Estimates for ideal, clean interfaces

[ML-estimated r2SCAN+rVV10] cubic aluminum phosphide (111)A on rhombohedral KHoS₂(0001): work of separation per unit area = 0.34 J m-2
[ML-estimated r2SCAN+rVV10] tetragonal Cu₂CdSiTe₄(001) on cubic barium oxide (100): work of separation per unit area = 0.6 J m-2
[ML-estimated r2SCAN+rVV10] monoclinic magnesium tungstate (110) on hafnium oxide (110) [Pca2₁]: work of separation per unit area = 2.79 J m-2
[ML-estimated r2SCAN+rVV10] tetragonal Ta₅Ge₃(101) on hexagonal molybdenum monocarbide (112̄0): work of separation per unit area = 5.11 J m-2
[ML-estimated r2SCAN+rVV10] hexagonal pentatitanium trisilicide (101̄0) on hexagonal vanadium aluminum carbide (0001): work of separation per unit area = 5.01 J m-2
[ML-estimated r2SCAN+rVV10] trigonal CaMg₂Sb₂(0001) on rhombohedral thallium antimony telluride (0001): work of separation per unit area = 0.5 J m-2
[ML-estimated r2SCAN+rVV10] I4/mcm CoSn2(101) on P4/mmm BaNb4O6(100): work of separation per unit area = 1.79 J m-2
[ML-estimated r2SCAN+rVV10] Fm-3m Rh(111) on Fm-3m ScAs(100): work of separation per unit area = 2.9 J m-2
[ML-estimated r2SCAN+rVV10] orthorhombic TaNi₃(001) on tetragonal tungsten disilicide (101): work of separation per unit area = 4.47 J m-2
[ML-estimated r2SCAN+rVV10] cubic SrTl(111) on hexagonal tungsten carbide (112̄0): work of separation per unit area = 2.53 J m-2
[ML-estimated r2SCAN+rVV10] Im-3m W(110) on Pnnm Ti2Se(110): work of separation per unit area = 3.76 J m-2
[ML-estimated r2SCAN+rVV10] hexagonal erbium(101̄0) on cubic titanium nitride (100): work of separation per unit area = 2.46 J m-2
[ML-estimated r2SCAN+rVV10] P42/mnm RuO2(101) on Fd-3m YRh2(111): work of separation per unit area = 4 J m-2
[ML-estimated r2SCAN+rVV10] potassium(110) on a rutile-type tin dioxide (100) substrate (remark: this method failed a lab check: a work of adhesion's change between two substrates): interface separation energy = 1.44 J m-2
[ML-estimated r2SCAN+rVV10] orthorhombic Ba₃P₄(010) on hexagonal cadmium bromide (0001) [4H polytype]: work of separation per unit area = 0.36 J m-2
[ML-estimated r2SCAN+rVV10] cubic thorium monoselenide (100) on tetragonal Na₄OI₂(001) (remark: this method failed a lab check: work of separation): work of separation per unit area = 0.2 J m-2
[ML-estimated r2SCAN+rVV10] cubic ScPt(110) on hexagonal copper(II) sulfide (0001): work of separation per unit area = 2.28 J m-2
[ML-estimated r2SCAN+rVV10] tetragonal NbPd₃(001) on cubic copper tantalum selenide (100) (remark: this method failed a lab check: work of separation): work of separation per unit area = 1.85 J m-2
[ML-estimated r2SCAN+rVV10] cubic iridium(111) on orthorhombic palladium monosilicide (101): work of separation per unit area = 3.77 J m-2
[ML-estimated r2SCAN+rVV10] Cmcm LaRh(001) on I41/a CaZnF4(001) (remark: this method failed a lab check: work of separation): work of separation per unit area = 1.56 J m-2
[ML-estimated r2SCAN+rVV10] monoclinic Pd₇Se₂(101̄) on monoclinic Ta₂Te₃(201̄): work of separation per unit area = 1.11 J m-2
[ML-estimated r2SCAN+rVV10] rhombohedral RbDyO₂(0001) on orthorhombic TaVO₅(010): work of separation per unit area = 0.63 J m-2
[ML-estimated r2SCAN+rVV10] P6422 TaSi2(10-10) on Immm Nb3B4(001): work of separation per unit area = 4.08 J m-2
[ML-estimated r2SCAN+rVV10] hexagonal tantalum disulfide (0001) on monoclinic Pt₃Si(111̄): work of separation per unit area = 1.68 J m-2
[ML-estimated r2SCAN+rVV10] P63/mmc Ti(0001) on I-42d CuBS2(101) (remark: this method failed a lab check: work of separation): work of separation per unit area = 2.99 J m-2
[ML-estimated r2SCAN+rVV10] cubic sodium(111) on cubic LaZn(110): work of separation per unit area = 0.75 J m-2
[ML-estimated r2SCAN+rVV10] orthorhombic Na₃AgO₂(110) on cubic magnesium oxide (100): work of separation per unit area = 0.89 J m-2
[ML-estimated r2SCAN+rVV10] cubic platinum(111) on cubic cesium lead chloride (100) (remark: this method failed a lab check: work of separation): work of separation per unit area = 0.86 J m-2
[ML-estimated r2SCAN+rVV10] P63/m Nb3Te4(10-10) on Im-3m Li(100): work of separation per unit area = 1.41 J m-2
[ML-estimated r2SCAN+rVV10] P63/mmc Na3Sb(0001) on P-3m1 CaMg2Sb2(0001): work of separation per unit area = 0.62 J m-2
[ML-estimated r2SCAN+rVV10] cubic ruthenium aluminide (110) on cubic magnesium scandium sulfide (110) (remark: this method failed a lab check: work of separation): work of separation per unit area = 1.52 J m-2
[ML-estimated r2SCAN+rVV10] Pnnm Pd2B(010) on Pmn21 Cu3AsS4(010) (remark: this method failed a lab check: work of separation): work of separation per unit area = 1.37 J m-2